Approximate values from a learned model (not first-principles results)

formula & space group & functional & atomisation energy per atom [eV atom⁻¹] \\
\hline
SrP$_{4}$S$_{8}$ & R3m & ML-r²SCAN & 3.58 \\
PbBe$_{18}$Hg$_{17}$S$_{36}$ & C2 & ML-r²SCAN & 3.25 \\
C$_{6}$H$_{2}$N$_{10}$O$_{10}$ & P4$_{3}$2$_{1}$2 & ML-r2SCAN+rVV10 & 4.59 \\
Hf$_{2}$MoIn$_{3}$ & R$\bar{3}$m & ML-r²SCAN & 4.34 \\
Ca$_{2}$GeAs$_{2}$ & P2$_{1}$/c & ML-r2SCAN+rVV10 & 3.90 \\
HgNb$_{2}$O$_{3}$(PO$_{4}$)$_{2}$ & R$\bar{3}$c & ML-r²SCAN & 5.59 \\
Tl$_{2}$Ba$_{4}$O$_{6}$(HfO$_{3}$) & Cm & ML-r²SCAN & 5.25 \\
SrCaAg2As2 & P-3m1 & ML-r²SCAN & 3.43 \\
La$_{3}$Cd$_{2}$Co$_{7}$ & P1 & ML-r²SCAN & 3.91 \\
Ag$_{17}$Al$_{5}$O$_{16}$ & Cm & ML-r²SCAN & 4.14 \\
Zn$_{4}$HfN$_{4}$ & P1 & ML-r²SCAN & 4.00 \\
Li3Mg2TaO6 & C2/m & ML-r²SCAN & 5.54 \\